crystal; theory; remark; result
amorphous HfMgO3 on 3C-SiC; ML-r²SCAN with hybrid band edges; "a learned potential made the glass; this method failed a lab check"; ΔE_c (HfMgO3 relative to 3C-SiC) 2.8 eV
amorphous NNdO3 on Si; ML-r²SCAN with hybrid band edges; "a learned potential made the glass; this method failed a lab check; 4f levels left out"; ΔE_c (NNdO3 relative to Si) 1.3 eV
1L-MoS2–a-Ca2Ta2O7 interface; ML-r²SCAN with hybrid band edges; "a learned potential made the glass; this method failed a lab check"; ΔE_c (Ca2Ta2O7 relative to MoS2) 2.7 eV
GaN–a-La2Sr2O5 interface; ML-r²SCAN with hybrid band edges; "a learned potential made the glass; this method failed a lab check"; ΔE_c (La2Sr2O5 relative to GaN) 1.4 eV